Values estimated by a neural network for real and hypothetical materials (not calculations)

CuPd(110) on Li2O(111) (antifluorite structure) by ML-r2SCAN+rVV10 with HSE06 band edges => n-type Schottky barrier 4.92 eV
interface between CuAu(101) and NaCl(001) (rock salt type) by ML-r2SCAN+rVV10 with HSE06 band edges => n-type Schottky barrier 3.24 eV
interface between TiN(001) and La-ended La2SiO5(010) (X1 oxyorthosilicate type) by ML-r2SCAN+rVV10 with HSE06 band edges => n-type Schottky barrier 1.43 eV
interface between CuZn(110) and BaSO4(100) (baryte type) by ML-r2SCAN+rVV10 with HSE06 band edges => n-type Schottky barrier 3.32 eV
interface between Sn(100) and Li2O(110) (antifluorite type) by ML-r2SCAN+rVV10 with HSE06 band edges => n-type Schottky barrier 3.58 eV
interface between CuAu(101) and ZrO2(110) (polar orthorhombic hafnia structure) by ML-r2SCAN+rVV10 with HSE06 band edges => n-type Schottky barrier 2.48 eV
interface between TiN(001) and HfO2(100) (polar orthorhombic hafnia structure) by ML-r2SCAN+rVV10 with HSE06 band edges => n-type Schottky barrier 1.58 eV
interface between Co(0001) and HfO2(−111) (baddeleyite structure) by ML-r2SCAN+rVV10 with HSE06 band edges => n-type Schottky barrier 2.09 eV